* LiWSbO6 [P312], Sb on O's site: ML-DFT-HSE06 (remark: further charges may be stable) (0/-1) charge transition level above the VBM 3.32 eV
* Mg3ZnO4 [Pm-3m]: ML-DFT-r2SCAN total (electronic + ionic) dielectric constant 12.1
* SrPbO2 [C2/c]: ML-DFT-r2SCAN predicted band gap 2.06 eV
* K2AgAu2 [Immm]: ML-r²SCAN+rVV10 predicted band gap 0.00 eV